Estimates, from a fitted model

For each compound: ML-estimated formation enthalpy [eV/atom]; ML-estimated Debye temperature Θ_D [K]; ML-estimated highest optical phonon frequency [cm⁻¹]; ML-estimated thermal conductivity κ [W/m·K]; ML-estimated bulk modulus B [GPa]
TiAl1.6Cu0.4, -0.43 510 402 19 116
Zr5Cu3, -0.14 300 231 13 108
Na3GaF6, -3.06 410 577 3.0 47.9
Mg3GaSb2P, -0.45 270 328 2.3 45.9
Sc2SiO4F2, -3.81 620 973 6.4 136
Ga4C3, 0.16 520 746 10 141
GeSb2, -0.03 210 218 9 40.2
SrNaC3N3O3, -1.20 340 1821 2.1 41.2
Re2Ag3BiS10, -0.32 180 457 0.8 35.9
Zr2Ge, -0.84 400 267 28 125
AuGe, -0.01 180 202 38 95
BaIn2Ga4Cl2O9, -2.19 350 805 3.2 88
CaCe0.92Y0.08O2.975, -3.58 450 624 3.7 121
Ca6ZrO8, -3.41 580 592 4.6 108
TaS8, -0.46 190 553 2.2 14.6
BaCeAs6O18, -1.91 360 1001 2.9 55
Sn2Ir2O7, -1.38 460 757 16 240
CsAg4B3O7, -1.60 230 1407 1.2 49.3
Cd0.249Hg0.747S0.966Br0.038, -0.36 170 320 0.8 54
KNa2Nd6AlO12, -3.30 390 660 1.4 102
niobium tribromide, -1.12 170 307 1.6 21.4
CoH2MoO5, -1.52 350 2294 2.1 52
Cu0.9Mn0.1O, -0.90 360 601 3.7 137
Sc2Fe17, -0.08 420 341 18 137
CsH3F4, -2.04 180 2059 1.2 11.3
LiCeF4 [P-6], -4.03 380 488 2.6 77
TaSn2Au, -0.15 210 188 17 107
AlBi2F9, -2.82 290 622 1.1 47.6
Cs3P, -0.39 110 168 0.49 13.6
K2Zn2SiO5, -2.34 390 925 2.5 73
PdTl, -0.29 190 143 42 92
CaSiH6 [R-3m], -0.16 530 1932 3.7 39.5